Output of a DFT surrogate for real and hypothetical materials (not first-principles results)

According to ML-r²SCAN, amorphous SiO2/HfO2 with an oxide layer of 75% Ta and 25% Mo (remark: a learned potential made the glass; this method failed a lab check; the HfO2 is largely crystalline) has a threshold voltage shift of -0.286 V.
According to ML-r²SCAN, amorphous SiO₂/HfO₂ with a mixed-oxide dipole layer (75% Po, 25% Zr) (remark: a learned potential made the glass; this method failed a lab check; the HfO2 is largely crystalline) has a threshold voltage shift of -0.782 V.